Machine-learning estimates for known or invented materials (not simulated directly).

Calculations on amorphous Al–Hf–O–N (29.1 at.% Al, 10.2 at.% Hf, 54 at.% O and 6.7 at.% N) with ML-r2SCAN+rVV10 (remark: a learned potential made the glass) yield a formation energy of -3.12 eV/atom.

With ML-r2SCAN meta-GGA, we obtain for a (100)-oriented surface of Y<sub>4</sub>Ge<sub>7</sub> (C222<sub>1</sub>) a work function of 3.91 eV.